Surrogate-model predictions

[ML-predicted r2SCAN] tetragonal zirconium dioxide in P4_2/nmc, interstitial gold diffusion, q = -1: migration barrier = 1.54 eV
[ML-HSE06] diamond-cubic Ge in Fd-3m, Bi on Ge's site next to Te on Ge's site: binding energy of the complex ((Bi_Ge-Te_Ge) (q = +1) formed from Bi_Ge (q = +1) + Te_Ge (q = +2) + 2 e⁻, energy released on pairing) = 0.33 eV
[ML-estimated HSE06] cubic Sc2O3 in Ia-3, Al on Sc's site next to As on Sc's site (remark: shallow levels aren't counted): transition level (4−/2−) below Ec = 0.18 eV
[ML-HSE06] zinc-blende gallium phosphide, pair made of vanadium in an interstitial position and a missing phosphorus atom: binding energy of the complex ((V_P-vanadium_i) (q = +1) formed from V_P (q = 0) + vanadium_i (q = +1), energy released on pairing) = 1.89 eV
[surrogate HSE06] bixbyite indium(III) oxide in Ia-3, hydrogen–calcium complex (H_i–Ca_In): binding energy of the complex (neutral pair from neutral constituents, energy released on pairing) = 2.73 eV
[estimated HSE06] α-quartz silica in P3_221, niobium–magnesium complex (Nb_Si–Mg_Si) (remark: shallow levels aren't counted): donor level (0/+) above Ev = 1.98 eV
[ML-predicted HSE06] diamond cubic Si in Fd-3m, Zr on Si's site next to interstitial C: binding energy of the complex (neutral pair from neutral constituents, energy released on pairing) = 0.74 eV
[ML-estimated r2SCAN] TaC in Fm-3m, Mo migration by the vacancy mechanism, rock-salt, on Ta's site, paired with a vacancy of Ta: migration barrier = 5.02 eV
[ML-estimated HSE06] wurtzite zinc oxide, manganese–lanthanum complex (Mn_i–La_Zn): binding energy of the complex ((La_Zn-Mn_i) (q = 0) formed from La_Zn (q = +1) + Mn_i (q = 0) + e⁻, energy released on pairing) = 0.17 eV
[ML-estimated r2SCAN] orthorhombic disilicon dinitride oxide in Cmc2_1, vacancy-mediated iodine diffusion on the nitrogen sublattice, q = -1: migration barrier = 4.64 eV
[ML-HSE06] alpha-Al2O3 in R-3c, interstitial Cr next to interstitial O (remark: shallow levels aren't counted): acceptor level (−/0) above Ev = 4.69 eV
[ML-estimated HSE06] β-silicon nitride, vacancy–tellurium complex (V_N–Te_N): binding energy of the complex (neutral pair from neutral constituents, energy released on pairing) = 4.14 eV